ML-r2SCAN+U predicts that Ba4Co7PdF25 [P-1] has a largest on-site spin moment (sphere-integrated) of 2.78 μB.
ML-r2SCAN meta-GGA predicts that the (112) face of Sr3Cu2O5 [Immm, #71] has an energy of filled surface states above the top of the valence band of 0.298 eV.
ML-r2SCAN+rVV10 with HSE06 band edges predicts that TlAgTe (100) [Pnma] covered by YPd3 (110) [Pm-3m] (remark: this method failed a lab check) has a Schottky barrier Φp of 0.46 eV.
ML-r2SCAN+rVV10 predicts that BaNa2SnSe2S2 [C2, #5] (absolute temperature 300 K) has a lattice thermal diffusivity (D_lat) of 0.53 mm²/s.
ML-r2SCAN shifted to the HSE06 gap gives Bi(TeO3)F [Pca21, #29] an absorption threshold for vertical transitions at α = 10 μm⁻¹ of 4.94 eV.
ML-r2SCAN meta-GGA gives TiV2Ga [P42/mmc, #131] a spectral extent of optical hyperbolicity of 0.000 eV.
ML-r2SCAN+rVV10 predicts that the Rh (110) [Fm-3m]/Ba2CaWO6 (001) [I4/m] interface has an interface dipole Δ of 1.69 eV.
ML-r2SCAN meta-GGA predicts that Fr2LiCrH6 [P-3m1, #164] has a mh (∥ ab) of 48 m0.
ML-r2SCAN+U gives Ca3Mn2CO9 [P63/mmc, #194] a mh (∥ ab) of 2.33 m0.
ML-r2SCAN meta-GGA predicts that Pd3Si4 [I4/mmm, #139] has an elastic stiffness C12 of 138 GPa.
ML-r2SCAN+rVV10 predicts that C2H5IN6PbS [P21/c, #14] has a minimum lattice thermal conductivity of 0.565 W/mK.
ML-r2SCAN meta-GGA gives Mo5Hf3 [I4/mcm, #140] a bare intraband plasma frequency ħω_p of 4.22 eV.
ML-r2SCAN meta-GGA gives Mg2ZnPN [R-3m] (at 300 K) a phonon frequency below which 90% of the heat is carried of 257 cm^-1.
ML-r2SCAN+rVV10 gives Ba2MgCu3Sb4 [P63/mmc, #194] a dielectric loss factor ε″ at 633 nm wavelength of 9.1.
ML-r2SCAN meta-GGA predicts that Ni3In2Sn [P-6m2] has an Im ε_inter at ħω = 1.25 eV of 23.0.
ML-r2SCAN+rVV10 gives Fr3Al2As3 [Pc, #7] a m*_DOS,h of 2.31 m0.